Estimated by a model fitted to DFT

Calculations on R-3m Al4C3 (0001)/P63/mmc K3Sb (0001) with estimated r2SCAN+rVV10 yield a work of interfacial separation of 0.45 J m⁻². Calculations on Fm-3m Yb (100)/I4/mmm Gd2BiO2 (103) with estimated r2SCAN+rVV10 yield a work of interfacial separation of 1.27 J m⁻².